Estimates for ideal, clean interfaces

* strontium zirconate (001) (Pnma) covered by copper tantalum telluride (110) (P-43m): ML-r²SCAN+rVV10 interface separation energy 0.79 J/m^2
* Pnma Ir2Si(001) on I41md NbAs(001): ML-r²SCAN+rVV10 interface separation energy 4.46 J/m^2
* scandium trialuminide (100) (Pm-3m) covered by diplatinum silicide (101) (I4/mmm): ML-r²SCAN+rVV10 interface separation energy 3.36 J/m^2
* BiGaO3(100) (Pcca) covered by niobium nitride (100) (Fm-3m): ML-r²SCAN+rVV10 (remark: this method failed a lab check: work of separation) interface separation energy 1.91 J/m^2
* magnesium germanide (111) (Fm-3m) covered by thallium bromide (110) (Pm-3m): ML-r²SCAN+rVV10 interface separation energy 0.63 J/m^2
* Pbam Y4C5(010) on P63/mmc Li3P(10-10): ML-r²SCAN+rVV10 (remark: this method failed a lab check: work of separation) interface separation energy 1.29 J/m^2
* magnesium sulfide (100) (Fm-3m) covered by RuIn3(001) (P4_2/mnm): ML-r²SCAN+rVV10 interface separation energy 0.46 J/m^2
* P-62m Pd2Ge(11-21) on Cmcm Hf3AlN(001): ML-r²SCAN+rVV10 interface separation energy 3.38 J/m^2
* RbDyO2(10-14) (R-3m) covered by copper aluminum diselenide (101) (I-42d): ML-r²SCAN+rVV10 interface separation energy 0.69 J/m^2
* tricalcium tungstate (010) (P2_1/c) covered by NaInS2(10-14) (R-3m): ML-r²SCAN+rVV10 interface separation energy 0.94 J/m^2
* SiGe(110) (F-43m) covered by ZrRu(110) (Pm-3m): ML-r²SCAN+rVV10 (remark: this method failed a lab check: work of separation) interface separation energy 3.61 J/m^2
* BaMg2P2(0001) (P-3m1) covered by copper(110) (Fm-3m): ML-r²SCAN+rVV10 (remark: this method failed a lab check: work of separation) interface separation energy 1.71 J/m^2
* Hf3Si2(110) (P4/mbm) covered by zinc(0001) (P6_3/mmc): ML-r²SCAN+rVV10 interface separation energy 3.12 J/m^2
* cesium fluoride (100) (Fm-3m) covered by iridium(100) (Fm-3m): ML-r²SCAN+rVV10 (remark: this method failed a lab check: work of separation) interface separation energy 0.45 J/m^2
* K(110) on TiO2(100) (rutile structure): ML-r²SCAN+rVV10 (remark: this method failed a lab check: a work of adhesion's change between two substrates) work of interfacial separation per unit area 1.06 J/m^2
* P6/mmm TaB2(0001) on P63/mmc Dy(10-11): ML-r²SCAN+rVV10 interface separation energy 4.35 J/m^2
* calcium fluoride (111) (Fm-3m) covered by bismuth telluride (0001) (R-3m): ML-r²SCAN+rVV10 interface separation energy 0.2 J/m^2
* cadmium selenide (10-10) (P6_3mc) covered by platinum silicide (011) (Pnma): ML-r²SCAN+rVV10 (remark: this method failed a lab check: work of separation) interface separation energy 0.93 J/m^2
* Fm-3m TaC(100) on P63/mmc TiSe(10-10): ML-r²SCAN+rVV10 interface separation energy 0.81 J/m^2
* OsAl2(101) (I4/mmm) covered by boron subarsenide (10-11) (R-3m): ML-r²SCAN+rVV10 interface separation energy 3.48 J/m^2
* beryllium selenide (110) (F-43m) covered by RuIn3(101) (P4_2/mnm): ML-r²SCAN+rVV10 interface separation energy 0.83 J/m^2
* R-3m Sb(0001) on R-3c LaAlO3(01-12): ML-r²SCAN+rVV10 (remark: this method failed a lab check: work of separation) interface separation energy 0.65 J/m^2
* tin disulfide (0001) (P-3m1) covered by niobium tetratelluride (111) (P4/mcc): ML-r²SCAN+rVV10 (remark: this method failed a lab check: work of separation) interface separation energy 0.19 J/m^2
* Cmcm TiSi2(001) on R-3m SrZrN2(10-14): ML-r²SCAN+rVV10 (remark: this method failed a lab check: work of separation) interface separation energy 1.23 J/m^2
* niobium phosphide (001) (I4_1md) covered by NdHg(100) (Pm-3m): ML-r²SCAN+rVV10 interface separation energy 3.14 J/m^2
* I4/mmm In(001) on Fd-3m La2Sn2O7(100): ML-r²SCAN+rVV10 (remark: this method failed a lab check: work of separation) interface separation energy 1.98 J/m^2
* praseodymium(III) oxide (0001) (P-3m1) covered by AuZn(110) (Pm-3m): ML-r²SCAN+rVV10 (remark: this method failed a lab check: work of separation) interface separation energy 1.17 J/m^2
* P-6m2 NbN(10-10) on P4/mmm TaRu(101): ML-r²SCAN+rVV10 interface separation energy 3.52 J/m^2
* YCuS2(001) (Pnma) covered by germanium(111) (Fd-3m): ML-r²SCAN+rVV10 interface separation energy 0.85 J/m^2
* calcium stannate (10-14) (R-3) covered by InGaSb2(100) (P-4m2) [zincblende (110)]: ML-r²SCAN+rVV10 interface separation energy 0.71 J/m^2
* MgPd(100) (Pm-3m) covered by zirconium(0001) (P6_3/mmc): ML-r²SCAN+rVV10 interface separation energy 3.84 J/m^2
* nickel antimonide (0001) (P6_3/mmc) covered by Pt2Ge(10-10) (P-62m): ML-r²SCAN+rVV10 interface separation energy 3.49 J/m^2